Learned estimates of DFT results for real and hypothetical materials.

Within ML-r2SCAN with spin–orbit coupling, PaBrCl3F [I-4] is found to have a valence-band linear Rashba/Dresselhaus spin-splitting coefficient of 0.1122 eV Å.

Within ML-r2SCAN with spin–orbit coupling, orthorhombic Tl2Cd2(SO4)3 is found to have a valence-band linear Rashba/Dresselhaus spin-splitting coefficient of 0.0695 eV Å.

AlSe2 [P-1] was studied in ML-r2SCAN with spin–orbit coupling, where its valence-band linear Rashba/Dresselhaus spin-splitting coefficient equals 0.0000 eV Å.

C14H10N4S6 [P21/c] was studied in ML-r2SCAN with spin–orbit coupling, where its valence-band linear Rashba/Dresselhaus spin-splitting coefficient equals 0.0000 eV Å.

Within ML-r2SCAN with spin–orbit coupling, C26H26Cl2O2P2 [P-1] is found to have a valence-band linear Rashba/Dresselhaus spin-splitting coefficient of 0.0000 eV Å.

GeXe3Br10 [P21/c] was studied in ML-r2SCAN with spin–orbit coupling, where its valence-band linear Rashba/Dresselhaus spin-splitting coefficient equals 0.0000 eV Å.

Cs3Pb2I5 [Pnma] was studied in ML-r2SCAN with spin–orbit coupling, where its valence-band linear Rashba/Dresselhaus spin-splitting coefficient equals 0.0000 eV Å.

SrAlF5 [C2/c] was studied in ML-r2SCAN with spin–orbit coupling, where its valence-band linear Rashba/Dresselhaus spin-splitting coefficient equals 0.0000 eV Å.

C10H12Ti2O4S [P-1] was studied in ML-r2SCAN with spin–orbit coupling, where its valence-band linear Rashba/Dresselhaus spin-splitting coefficient equals 0.0000 eV Å.

Within ML-r2SCAN with spin–orbit coupling, NaGeBrF2 [P21/m] is found to have a valence-band linear Rashba/Dresselhaus spin-splitting coefficient of 0.0000 eV Å.

BaLuGa3S7 [Cmm2] was studied in ML-r2SCAN with spin–orbit coupling, where its valence-band linear Rashba/Dresselhaus spin-splitting coefficient equals 0.0800 eV Å.

Ca3Nb6V2P4O33 [C2/c] was studied in ML-r2SCAN with spin–orbit coupling, where its valence-band linear Rashba/Dresselhaus spin-splitting coefficient equals 0.0000 eV Å.

Within ML-r2SCAN with spin–orbit coupling, YAlGaBiO6 [P21] is found to have a valence-band linear Rashba/Dresselhaus spin-splitting coefficient of 0.1486 eV Å.

Y12Nb4Se21O7 [C2/c] was studied in ML-r2SCAN with spin–orbit coupling, where its valence-band linear Rashba/Dresselhaus spin-splitting coefficient equals 0.0000 eV Å.

SbPoBr [P3m1] was studied in ML-r2SCAN with spin–orbit coupling, where its valence-band linear Rashba/Dresselhaus spin-splitting coefficient equals 0.8185 eV Å.

KSrCF6 [P21/c] was studied in ML-r2SCAN with spin–orbit coupling, where its valence-band linear Rashba/Dresselhaus spin-splitting coefficient equals 0.0000 eV Å.

Na9Lu3Be2Ge7O25 [P3m1] was studied in ML-r2SCAN with spin–orbit coupling, where its valence-band linear Rashba/Dresselhaus spin-splitting coefficient equals 0.0553 eV Å.

K3ThCl7 [Cm] was studied in ML-r2SCAN with spin–orbit coupling, where its valence-band linear Rashba/Dresselhaus spin-splitting coefficient equals 0.1002 eV Å.

Within ML-r2SCAN with spin–orbit coupling, Ga6MgCl11 [R3] is found to have a valence-band linear Rashba/Dresselhaus spin-splitting coefficient of 0.0738 eV Å.

Within ML-r2SCAN with spin–orbit coupling, Ti6Ag3H12S2N9O4 [I-4] is found to have a valence-band linear Rashba/Dresselhaus spin-splitting coefficient of 0.1033 eV Å.

K8HF3I4 [R-3m] was studied in ML-r2SCAN with spin–orbit coupling, where its valence-band linear Rashba/Dresselhaus spin-splitting coefficient equals 0.0000 eV Å.

Within ML-r2SCAN with spin–orbit coupling, C6H7ClINO4 [P-1] is found to have a valence-band linear Rashba/Dresselhaus spin-splitting coefficient of 0.0000 eV Å.

Li3Tl2I5 [C2/m] was studied in ML-r2SCAN with spin–orbit coupling, where its valence-band linear Rashba/Dresselhaus spin-splitting coefficient equals 0.0000 eV Å.

Within ML-r2SCAN with spin–orbit coupling, SrPd2F8 [C2/m] is found to have a valence-band linear Rashba/Dresselhaus spin-splitting coefficient of 0.0000 eV Å.